{"formula": "C₁₂H₂₂O₆Zn", "sg": "P-1, triclinic", "xc": "ML-r2SCAN+rVV10", "average electron effective mass [mₑ]": 5.3}
{"formula": "Al₂InScO₆", "sg": "P2/m, monoclinic", "case": "(001) surface plane", "xc": "an ML model of the study of adsorption in HSE06 (starting from r2SCAN's structures)", "fluorine adsorption energy calculated with the HSE06 hybrid functional [eV]": 1.91}